Estimated by a model fitted to DFT

Task: estimate the ML-predicted HSE06 result for F on O's site next to Si on Sn's site in rutile SnO2 [P42/mnm] (remark: shallow levels aren't counted).
Answer: thermodynamic charge transition level (+2/+1) from the valence band 0.11 eV

Q: What does surrogate HSE06 give for one N atom in place of a host O atom and the As-on-Hf substitution on neighbouring sites in baddeleyite-type HfO2 (remark: shallow levels aren't counted)?
A: The transition level above valence band (+4/0) is 1.57 eV.

Q: What does ML-HSE06 give for a complex of a W_Al substitution and interstitial Al in corundum (Al2O3)?
A: The complex binding energy for total charge +6 is -2.9 eV.

Q: What does ML-HSE06 give for the 1NN complex of the Bi_Si substitutional defect with Be substituting for Si in 4H-SiC?
A: The pair binding energy for a Fermi level at mid-gap is 1.25 eV.

Q: What does ML-r2SCAN give for the -2 state of C interstitial in ZnO [P63mc] (wurtzite)?
A: The migration barrier is 1.44 eV.

Q: What does estimated HSE06 give for N on the Se site next to Sb on the W site in bulk 2H-WSe2?
A: The binding energy associated with N_Se(0) + Sb_W(-1) + h⁺ → N_Se–Sb_W(0) is 0.31 eV.

Task: estimate the ML-estimated HSE06 result for an extra Cl atom between lattice sites as a nearest neighbour of F at an interstitial site in anatase TiO2 (remark: shallow levels aren't counted).
Answer: transition level above valence band (+2/+1) 0.75 eV

Task: estimate the ML-estimated HSE06 result for Ca_Ge + V_Ge complex in charge state -6 in GeO2 (rutile).
Answer: migration barrier 2.49 eV

Q: What does ML-predicted HSE06 give for Au migration by the interstitial mechanism in ZrO2 [P42/nmc] (tetragonal, charge -1)?
A: The migration enthalpy is 1.32 eV.

Task: estimate the ML-estimated HSE06 result for a Cr_i interstitial beside B substituting for Ga in wurtzite GaN.
Answer: fixed-charge binding energy for B_Ga(0) + Cr_i(+2) → B_Ga–Cr_i(+2) 1.3 eV

Q: What does ML-HSE06 give for In on Y's site next to Ta on Y's site in cubic Y2O3 [Ia-3]?
A: The stabilization energy of the pair in In_Y(-1) + Ta_Y(0) → In_Y–Ta_Y(-1) is 0.57 eV.

Q: What does ML-HSE06 give for Ge on Ga's site next to interstitial Cu in β-Ga2O3 (remark: shallow levels aren't counted)?
A: The thermodynamic charge transition level (+3/+2) from the valence band is 1.46 eV.

Q: What does ML-HSE06 give for Ni at an interstitial site and Be occupying one Ge site side by side in zinc-blende SiGe (an ordered alloy) (remark: shallow levels aren't counted)?
A: The ε(-1/-2) above the valence band maximum is 0.79 eV.

Q: What does ML-estimated HSE06 give for B on the Zn site paired with a Cu atom at an interstitial site in zinc-blende ZnS (remark: shallow levels aren't counted)?
A: The E(+2/0) − E_VBM is 2.14 eV.

Q: What does ML-predicted HSE06 give for a complex of As in place of one Ga atom and a Mn_Ga substitution in ZB GaAs (remark: shallow levels aren't counted)?
A: The ε(0/-1) referenced to the valence band edge is 1.17 eV.

Q: What does ML-HSE06 give for the La_i defect adjacent to Al at a site normally held by La in A-La2O3 (remark: shallow levels aren't counted)?
A: The location of ε(+3/+2) above the valence band edge is 4.21 eV.